hexagonal Pd6HfSc (P63/mmc, hexagonal), (10-14) slab
functional: ML-DFT-r2SCAN
work function Φ: 4.39 eV

Ti3Ga/AlGaN2(000-1) metal-semiconductor junction
functional: ML-DFT-r2SCAN
interface energy: -1.54 J m⁻²

YSb/c-BN(001) metal-semiconductor junction
functional: ML-r2SCAN with HSE06 band edges
remark: this method failed a lab check
Ec − EF at the interface: 3.61 eV

manganese in titanium at 550 K
functional: ML-DFT-r2SCAN
grain boundary segregation free energy: -0.17 eV

tetragonal Ni4Mg5Y9 (P4/mmm, tetragonal), (112) slab
functional: an ML model of the study of adsorption in HSE06 (starting from r2SCAN's structures)
Ead of H using HSE06: -1.08 eV

cubic InRuTi2 (P4332, cubic), (111) slab
functional: ML-DFT-r2SCAN
work function Φ: 3.92 eV

largely disordered BeZr on amorphous Al2O3 with 2 O/nm² between them
functional: ML-DFT-r2SCAN
remark: a learned potential made the glass
unrelaxed work of adhesion: 3.55 J m⁻²

BiPd on amorphous Al2O3
functional: ML-DFT-r2SCAN
remark: a learned potential made the glass; this method failed a lab check
WF_eff: 4.32 eV

orthorhombic Ir3VTi2 (Pmmm, orthorhombic), (011) slab
functional: ML-DFT-r2SCAN
work function Φ: 4.13 eV

triclinic V8CoH20PbS4O16 (P-1, triclinic)
functional: ML-DFT-HSE06
optical permittivity ε_opt: 3.86

Hf (P63/mmc), dilute Zr solute
functional: ML-DFT-r2SCAN
solution energy E_sol (elemental solute reference): 0.12 eV

Ta3C2S2 (P-3m1)
functional: ML-DFT-HSE06
predicted band gap: 0.00 eV

monolayer SnSe on HfSiS
functional: ML-r2SCAN+rVV10
rigid work of separation: 0.38 J m⁻²

Au(100)–monolayer BiOI interface
functional: ML-r2SCAN+rVV10
rigid work of separation: 0.48 J m⁻²

NiY deposited on amorphous SiO2
functional: ML-DFT-r2SCAN
remark: a learned potential made the glass
unrelaxed work of adhesion: 2.24 J m⁻²

Zr3Au/β-Ga2O3(100) metal-semiconductor junction
functional: ML-DFT-r2SCAN
interface energy: -3.91 J m⁻²